Estimated by a model fitted to DFT

* interface between Zr(0001) and GeO2(0001) (quartz structure): estimated r²SCAN+rVV10 (remark: this method failed a lab check: a work of adhesion's change between two substrates) work of separation 2.14 J m-2
* Fm-3m Co(100)/Fm-3m ScAs(100): estimated r²SCAN+rVV10 work of separation 2.37 J m-2